Estimates, from a fitted model

For each compound: ML-estimated band gap [eV]; ML-estimated atomic volume Ω [Å³ per atom]; ML-estimated incompressibility [GPa]; ML-estimated formation energy [eV/atom]; ML-estimated characteristic Debye temperature [K]
LuAg3S3 is 1.7 20 63 -0.87 192
Ba$_2$Be$_{0.75}$Tl$_6$Cd$_{0.25}$O$_{12}$ is 1.9 15.0 110 -1.43 242
NaEuSiS4 is 1.9 23 36 -1.49 243
InSiSe$_3$ is 1.8 25 37 -0.59 200
AgInGeS4 is 2.6 23 37 -0.54 221
Zn$_3$(AsSe$_4$)$_2$ is 1.6 25 30 -0.40 210
Mg$_{0.8}$Zn$_{0.2}$O is 6.0 9.4 160 -2.85 787
HgAl$_4$Sb$_4$Te is 1.4 30 53 -0.26 234
Cs$_2$In$_3$AgSe$_6$ is 1.8 33 22 -0.87 151
LaVZn$_2$O$_6$ is 2.9 12.7 100 -2.58 387
Cs$_2$Al$_3$CuSe$_6$ is 2.7 30 23 -1.24 179
Ga$_{0.5}$La$_{0.5}$N is 2.8 14.5 140 -1.14 422
K$_{0.15}$Cs$_{0.85}$ScTe$_2$ is 1.6 36 27 -1.45 175
Tm1.94Lu0.06S3 is 2.8 23 77 -2.33 273
Te$_{10}$PbP$_6$ is 0.73 28 33 -0.02 175
Y8H15C3BrO25 (P63) is 5.8 10.8 79 -2.33 447
K$_4$EuGa$_3$Te$_6$S$_2$ is 1.6 32 21 -1.10 157
Sr$_2$BiSbO$_6$ is 2.8 14.6 130 -2.28 376
KHoSiS$_4$ is 3.6 24 29 -1.65 244
K2Nb4Se4O19 is 3.6 15.2 41 -2.01 330
Rb0.15Tl1.85AgSbBr6 is 2.2 32 18 -0.75 118
monoclinic CeV$_2$H$_2$CO$_6$ (No. 12) is 1.6 10.9 100 -2.25 431
Bi4LiNb0.3O12Ta2.7 is 3.5 13.6 90 -2.20 305
KAl0.2B0.8As2O7 is 5.1 13.6 50 -1.91 401
Er$_{0.1}$Dy$_{0.9}$C$_3$O$_5$N$_9$H$_2$ is 4.2 13.6 24 -0.46 287
RbErCdTe3 is 1.8 35 21 -1.18 144
InHS$_2$ is 3.0 21 29 -0.52 231
Cu$_{0.97}$Fe$_{0.1}$Ga$_{1.94}$O$_4$ is 2.5 10.2 180 -1.85 512
Al0.9In0.1Sb0.77As0.23 is 1.5 28 59 -0.31 292
Rb$_2$HfSn$_3$As$_2$S$_{11}$ is 2.2 27 22 -0.80 203
monoclinic GdHo$_3$S$_6$ (No. 11) is 2.1 23 79 -2.35 282
Yb$_{0.85}$Sc$_{0.15}$V$_2$BiO$_8$ is 2.7 13.6 100 -2.57 363